About these data: all values are estimated by a machine-learned model of the named method and are neither calculated nor measured. Some random noise has been added.

Note on a Sn–Ta defect pair (Sn_{Si}–Ta_{i}) in zincblende SiGe (an ordered alloy): association energy (energy cost of separating the pair) for neutral pair from neutral constituents with estimated HSE is about 0.28 eV.
If you need the pairing energy for neutral defects (positive means attraction) for the Sn-Na pair (Sn_Ge–Na_i) in zinc blende Si0.5Ge0.5 (alloy with ordered site occupancy), estimated HSE gives 0.26 eV.
The estimated HSE value of the binding energy (positive if they attract) (between neutral defects) for Cr on Si's site next to Pt on Ge's site in zinc-blende SiGe (F-43m, an ordered alloy) is 0.9 eV.
The binding energy (positive if they attract) (between neutral defects) that estimated HSE assigns to substitutional Bi on the Ge site complexed with substitutional In on the Si site in zinc-blende GeSi (ordered mixed crystal) is 1.5 eV.
Density functional theory with estimated HSE puts the binding energy (positive if they attract) (between neutral defects) for a defect pair of a Ni substitutional on Si and the Al interstitial (Ni_Si–Al_i) in zincblende Si0.5Ge0.5 (alloy in an ordered configuration) at 2.52 eV.
The trapping energy (energy released when the neutral cluster binds one more neutral interstitial) that estimated HSE assigns to the defect in diamond-cubic Ge made by adding a single C interstitial to the vacancy-centred N3V cluster is about 3.7 eV.
Estimated HSE Eb (neutral pair from neutral constituents, energy cost of separating the pair) for Mg on Ge's site next to Sr on Ge's site in diamond-cubic Ge (Fd-3m): 2.2 eV.
The binding energy for neutral pair from neutral constituents (energy released on pairing) obtained with estimated HSE for a substitutional tantalum dopant next to a substitutional gold dopant in diamond cubic silicon is 1.7 eV.
In the estimated HSE description of the complex formed by a substitutional magnesium impurity at the germanium site and a substitutional arsenic impurity at the germanium site in zinc blende SiGe (alloy with ordered site occupancy), the Eb for neutral pair from neutral constituents (positive if bound) is 1.36 eV.
Estimated HSE binding energy (positive if they attract) (between neutral defects) for the S<sub>i</sub>–F<sub>i</sub> center in zinc-blende Si<sub>0.5</sub>Ge<sub>0.5</sub> (alloy with ordered site occupancy): about 1.09 eV.
For a defect pair of a Be-on-Si substitution and a Be-on-Si substitution in zinc-blende Si<sub>0.5</sub>Ge<sub>0.5</sub> (F-43m, an ordered alloy), estimated HSE gives the pairing energy for neutral defects (energy cost of separating the pair) as 0.7 eV.
System: a complex of Se replacing Ge and Na in an interstitial position in zinc-blende SiGe (an ordered alloy); functional: estimated HSE; E<sub>b</sub> for neutral defects (positive = bound): 0.3 eV.
The entry for a dopant-vacancy complex of composition Ga2As2V in diamond cubic Si records the estimated HSE total association energy (energy released when the vacancy and all dopants come together, all species neutral) as about 6.3 eV.
The estimated HSE number for the attachment energy (one extra neutral interstitial joining a neutral cluster, positive if bound) of the Au_i defect added to a monovacancy with two B substituted in its first shell in diamond-cubic Ge (Fd-3m) is 4.8 eV.
With exchange and correlation described by estimated HSE, the incremental interstitial binding energy for an extra Co atom between lattice sites attached to a vacant site bordered by four S in substitutional positions in diamond-cubic Ge (Fd-3m) (remark: all defects neutral) is 1.4 eV.
The value we adopt for the estimated HSE binding energy for neutral pair from neutral constituents (positive means attraction) of Pd on Si's site next to interstitial Zr in zinc-blende SiGe (F-43m, an ordered alloy) is 2.3 eV.
In the case of a vacancy whose nearest neighbours include three Se in Si-I with interstitial Fe attached, the capture energy (drop in energy on adding one neutral interstitial to the neutral cluster) from estimated HSE is 1.23 eV.
